Approximate values from a learned model:

orthorhombic ScYS3 in #63 | ML-r2SCAN+rVV10 | heat of formation -2.32 eV/atom
Pd(001) on BN(0001) (layered boron nitride structure) | ML-r2SCAN+rVV10 with HSE06 band edges | n-SBH 3.24 eV
RaRhAl4 in C2/m, (110) surface | ML-RPBE | RPBE-calculated sulfur adsorption energy ΔE_S* -2.08 eV
TiS/CdTe(001) stack | ML-r²SCAN | interface energy per unit area 0.55 J m-2
Li2MgBr4 in P4122, (110) surface | ML-r2SCAN+rVV10 | E_vac − E_VBM 7.19 eV
ZrTe2(0001)/LaRh(010) | ML-r2SCAN+rVV10 (remark: this method failed a lab check) | work of separation 1.25 J m-2
tetragonal La4NbN5 in #79, neutral N-site vacancy, N-rich growth conditions | ML-r²SCAN | defect formation energy 3.24 eV
orthorhombic NdCrGeO5 in #55 | ML-r²SCAN | B0 185 GPa
triclinic ScAl2F9 in #2 | ML-r²SCAN | total (electronic + ionic) dielectric constant 5.48
CaHgBiRh9 in Cmc21, (100) surface | ML-r²SCAN | electron work function 4.09 eV
PtSe2 monolayer supported on Sn(101) | ML-r2SCAN+rVV10 with HSE06 band edges (remark: this method failed a lab check) | n-SBH 0.73 eV
triclinic Pr2ZnBi2H6O10 in #2, neutral Pr-site vacancy, Pr-rich growth conditions | ML-r²SCAN | defect formation energy 11.94 eV